At the ML-r²SCAN level, a Zr3Au contact to 4H-SiC(0001) shows an interface energy E_int of 1.07 J/m^2. According to ML-r²SCAN, Hf at infinite dilution in Nb has a solution energy relative to the elemental solute of 0.28 eV. According to ML-r²SCAN+U+rVV10, LiYVWO6 (space group P21) has a K0 of 148 GPa. According to ML-r²SCAN, Co2V2O7 (space group C2/m) has a K0 of 117 GPa. According to ML-r²SCAN, the (061) surface of CaSbAs (space group Cmcm) has a vacuum work function of 4.08 eV. According to ML-r²SCAN+rVV10 with HSE06 band edges, F-43m SiC(111)B on F-43m InP(100), fit 4 has a VBO (SiC relative to InP) of -0.55 eV. At the ML-HSE06 level, a missing Dy atom in DyAgSe2 (space group P2_12_12_1) (remark: further charges may be stable; 4f levels left out) shows an E(0/−1) - E_VBM of 0.12 eV. According to ML-r²SCANh, NaVTeO6 (space group P-31c) has an optical dielectric constant of 3.94. According to ML-HSE06, Li on Ca's site in Ca2SiSe4 (space group Pnma) (remark: further charges may be stable) has an E(0/−1) - E_VBM of 0.59 eV. At the ML-HSE06 level, Zn7ZrPO4N5 (space group Cc) shows a predicted band gap of 2.76 eV. At the ML-r²SCAN level, V5GeB4 (space group P4/mmm) shows an unscreened plasma frequency of 3.34 eV. At the ML-HSE06 + spin-orbit coupling level, the In0.5Al0.5As0.3125P0.6875/In0.3125Al0.6875As0.4375Sb0.5625 interface, coherently strained to (001)-oriented GaAs0.5P0.5 (remark: this method failed a lab check) shows a VBO (In0.5Al0.5As0.3125P0.6875 relative to In0.3125Al0.6875As0.4375Sb0.5625) of -1.12 eV. At the ML-r²SCAN level, Mg4AuSn3 (space group P4/mmm) shows an unscreened plasma frequency of 8.53 eV. At the ML-r²SCAN with HSE06's shift level, amorphous Mo58Y35B7 oxynitride with 50% N (remark: a learned potential made the glass; this method failed a lab check) shows a predicted Tauc gap energy ET of 3.08 eV. At the ML-r²SCAN level, Au5Al (space group C2) shows a formation energy from the elements of -0.15 eV/atom. At the ML-r²SCAN level, TiZr2C3 (space group C2/m) shows a predicted band gap of 0.00 eV.